Crystal & Space group & Functional & Estimated E_gap [eV] \\
\hline
trigonal In₄Se₃S₂ & P3m1 & ML-HSE06 & 1.08 \\